Estimates, from a fitted model

For PtW, the room-temperature ML-estimated melting point is 2600 kelvin. For Sr₀.₂Ba₀.₈ZnGeSe₄, the room-temperature ML-estimated band gap is 2.54 eV. For Ca₅NbN₅, the room-temperature ML-estimated ε_∞ is 6.1. For In₀.₅₃₉Nb₂.₉₅Ta₀.₀₅Te₄, the room-temperature ML-estimated total thermal conductivity is 5.7 W/m·K.